Estimated by a model fitted to DFT

According to estimated HSE06, an I atom occupying a Si site paired with interstitial Co in diamond cubic Si (remark: shallow levels aren't counted) has a thermodynamic +2/+1 level above the valence band of 0.54 eV.
At the ML-predicted HSE06 level, the F-on-O substitution and a single Be atom replacing Ti on neighbouring sites in anatase (TiO2) (remark: shallow levels aren't counted) shows a +2/+1 level, VBM-referenced of 0.68 eV.
At the estimated HSE06 level, the Cl interstitial with substitutional Mo on the Ga site as its nearest neighbour in monoclinic Ga2O3 (remark: shallow levels aren't counted) shows a thermodynamic +1/0 level above the valence band of 2.94 eV.
At the surrogate HSE06 level, Be substituting for Al immediately neighbouring Sb on the Al sublattice in α-Al2O3 (remark: shallow levels aren't counted) shows a position of the +3/+2 level above the VBM of 0.14 eV.